- cubic PrCr2In20 (Fd-3m, No. 227): ML-r2SCAN (remark: 4f levels left out) estimated band-gap energy 0.00 eV
- K3NdV2O8 (P21/m): ML-r2SCAN electronic contribution to the dielectric constant from r2SCAN 3.15